ML-r2SCAN+U+rVV10 predicts that KCaMoCl6 (P-31c) has a hole mass (in the ab plane) of 10.0 m_e.
ML-r2SCAN+U gives CoHfVO6 (P42nm) a hole mass (in the ab plane) of 2.27 m_e.
ML-r2SCAN+U gives La2SbCrO6 (R3) a hole mass (in the ab plane) of 2.45 m_e.
ML-r2SCAN meta-GGA predicts that Er(OH)3 (P63/m) has a hole mass (in the ab plane) of 2.37 m_e.
ML-r2SCAN+U predicts that YBTeO6 (P312) has a hole mass (in the ab plane) of 7.6 m_e.
ML-r2SCAN meta-GGA predicts that Nd21Sm3Y8O48 (R-3) has a hole mass (in the ab plane) of 6.2 m_e.
ML-r2SCAN+rVV10 predicts that SbIn2Te4 (I4/m) has a hole mass (in the ab plane) of 0.79 m_e.
ML-r2SCAN+U+rVV10 predicts that Cs3Mn5HgGe2Br17 (P-3m1) has a hole mass (in the ab plane) of 2.49 m_e.
ML-r2SCAN meta-GGA gives CsTlF2 (R-3m) a hole mass (in the ab plane) of 2.25 m_e.
ML-r2SCAN+rVV10 predicts that CdCl2 (I-42d) has a hole mass (in the ab plane) of 2.85 m_e.
ML-r2SCAN+rVV10 predicts that KTbSeS (R3m) has a hole mass (in the ab plane) of 0.54 m_e.
ML-r2SCAN+rVV10 gives NaLiHfF6 (P-31c) a hole mass (in the ab plane) of 27.3 m_e.
ML-r2SCAN meta-GGA gives CsYC8O8 (P4/mcc) a hole mass (in the ab plane) of 4.6 m_e.
ML-r2SCAN+U predicts that Cs2LiCuF6 (I4/mmm) has a hole mass (in the ab plane) of 12.2 m_e.
ML-r2SCAN+rVV10 predicts that RbLaPo2 (P63/mmc) has a hole mass (in the ab plane) of 0.67 m_e.
ML-r2SCAN+rVV10 gives C12H9O3NSe (R3c) a hole mass (in the ab plane) of 10.3 m_e.
ML-r2SCAN+rVV10 gives Cs3Ba2Cu3Br10 (R-3m) a hole mass (in the ab plane) of 7.2 m_e.
ML-r2SCAN meta-GGA gives In2OSeF2 (P63/m) a hole mass (in the ab plane) of 8.7 m_e.
ML-r2SCAN+rVV10 gives RbLiCaTe2 (I-4m2) a hole mass (in the ab plane) of 2.11 m_e.
ML-r2SCAN+U predicts that TlGaMo2Se8 (P-3m1) has a hole mass (in the ab plane) of 0.97 m_e.
ML-r2SCAN+rVV10 predicts that Cs6MgCl8 (R-3) has a hole mass (in the ab plane) of 16.1 m_e.
ML-r2SCAN+rVV10 gives Tl2RaO2 (R-3m) a hole mass (in the ab plane) of 0.93 m_e.
ML-r2SCAN meta-GGA predicts that Gd3MnAlTe7 (P63) has a hole mass (in the ab plane) of 1.28 m_e.
ML-r2SCAN meta-GGA gives Ba3Na3TaS2O10 (P3m1) a hole mass (in the ab plane) of 2.63 m_e.